ML estimates for real and hypothetical materials

ML-DFT-r2SCAN run on V₆IrPtS₁₂ in No. 5 finished: states at Fermi level = 0.323 per eV per atom
ML-DFT-r2SCAN run on Ba₂CdVO₆ in No. 225 finished: states at Fermi level = 0.479 per eV per atom
ML-DFT-r2SCAN run on CoSmGe₂ in No. 62 finished: states at Fermi level = 0.399 per eV per atom
ML-DFT-r2SCAN run on Ca4ZrTa2Ir6W2 in P4/mmm finished: states at Fermi level = 0.487 per eV per atom